According to ML-r²SCAN+rVV10, RbBa2AlTe4 (Pnma) has a hole mass of 1.02 m_e.

At the ML model of a dielectric-dependent hybrid with spin–orbit coupling level, the interface of SrHf0.25Ti0.75O3 with KNb0.25Sb0.75O3 on a (001) SrTiO3 substrate (remark: this method failed a lab check) shows an electron barrier from the first layer into the second of -0.86 eV.

At the ML-r²SCAN+rVV10 level, amorphous Al50Ga25B25 oxide (remark: a learned potential made the glass) shows a formation energy of -2.71 eV/atom.

According to ML-r²SCAN+rVV10, a Rh(001)/TiN(110) stack (remark: this method failed a lab check) has a work of separation of 4.13 J/m².

At the ML-r²SCAN level, a neutral phosphorus vacancy in ordered In0.25Al0.75P (P-43m) (P-rich) shows a defect formation energy of 4.21 eV.

At the ML model of a learned potential level, a-As29S71 shows a density of 2.69 g/cm³.

According to ML-r²SCAN+rVV10, amorphous 74Ta2O5-21Nb2O5-5Al2O3 (mol%) (remark: a learned potential made the glass) has a formation energy of -3.00 eV/atom.

According to ML-r²SCAN+rVV10, the (100) surface of KAlSnS4 (I-4) has an ionization potential of 6.54 eV.

At the ML-r²SCAN+rVV10 with HSE06 band edges level, Ge vacancy in Ca3GeSe (Pnma) (remark: further charges may be stable) shows a transition level above valence band (+1/0) of 0.78 eV.

According to ML-r²SCAN with HSE06's shift, a-Mg36Se64 (remark: a learned potential made the glass; this method failed a lab check) has an estimated Tauc gap of 2.42 eV.

At the ML-r²SCAN level, Mo3Cd on a HfSiO4 substrate (remark: a learned potential made the glass; this method failed a lab check) shows an effective work function of 4.07 eV.

According to ML-r²SCAN, the (101) surface of Ag2ZnSiSe4 (I-4) has a surface energy of 0.31 J/m².